Within an ML model of the study of adsorption in HSE06+D4 (starting from r2SCAN+rVV10's structures), the MgMnSb2(110) surface (I-42d, tetragonal) is found to have a CO adsorption energy (HSE06+D4) of -0.7 eV.
Pt in an hcp Co matrix (T = 600 K) was studied in ML-r²SCAN, where its free energy change per solute atom on segregation from the bulk to grain boundaries equals -0.2 eV.
Within ML-r²SCAN, the Cu4Sn(100) surface (I4/m, tetragonal) is found to have an electron work function of 4.4 eV.
A dilute Ag solute in antimony (R-3m, rhombohedral) was studied in ML-r2SCAN+rVV10, where its solution energy E_sol (elemental solute reference) equals 0.9 eV.
Be2CaCd3Ge6N12 (R3m, rhombohedral) was studied in ML-r2SCAN+rVV10, where its isotopically pure average lattice thermal conductivity at 300 K (r2SCAN, BTE) equals 13 W/(m·K).
Within ML-r2SCAN+rVV10, TlScSnCl6 (P312) is found to have a valence-band hole effective mass of 2.3 m_e.
Within ML-r2SCAN with hybrid band edges, the amorphous Ta0.6Si0.4O2.3/SiGe3 interface (remark: a learned potential made the glass; this method failed a lab check) is found to have a CBO (Ta0.6Si0.4O2.3 relative to SiGe3) of 1.6 eV.
The (105) surface of zircon-type yttrium chromate(V) was studied in ML-r²SCAN, where its electron work function equals 5.0 eV.
the Mg2Pd3Se16SnTh6(100) surface (P213, cubic) was studied in ML-r2SCAN+rVV10, where its ionization potential (IP) equals 5.0 eV.
Within ML-r²SCAN, NiV4P4 (P1) is found to have a ħω_p of 1.2 eV.
Within ML-r2SCAN+rVV10 with HSE06 band edges, Cd(0001) on ThO2(110) (fluorite structure) is found to have a Schottky barrier to the conduction band of 2.9 eV.
Within ML-HSE06, the AsCd2GaS2(010) surface (Pmn21, orthorhombic) (from the bulk band edges) is found to have an ionization potential (IP) of 5.6 eV.
ruthenium disulfide (P21/c, monoclinic) was studied in ML-r2SCAN+rVV10, where its average electron effective mass equals 0.6 m_e.
Within ML-r2SCAN+rVV10, monolayer PtTe2 on Pb(110) is found to have a Wad (unrelaxed) of 0.6 J m⁻².
Within ML-r²SCAN, the (30-32) surface of Pd2Ag (P-62m) is found to have a γ_surf of 1.4 J m⁻².
InAlP2 (110) contacted by PtGe was studied in ML-r2SCAN with HSE06 band edges (remark: this method failed a lab check), where its Schottky barrier to the conduction band equals 1.2 eV.